β-Ga$_{2}$O$_{3}$/β-(Al$_{x}$In$_{1-x}$)$_{2}$O$_{3}$ (x = 0.75) heterojunction, strained to β-Ga$_{2}$O$_{3}$ ($\bar{2}$01); an ML model of a dielectric-dependent hybrid with spin–orbit coupling (remark: this method failed a lab check); ΔE$_{v}$ (β-Ga$_{2}$O$_{3}$ relative to β-Al$_{1.5}$In$_{0.5}$O$_{3}$) 0.0 eV
orthorhombic Al$_{2}$TaV$_{6}$Zn$_{8}$(110) surface (Imm2); ML-RPBE; ΔE$_{ads}$(OH) at the RPBE level -1.4 eV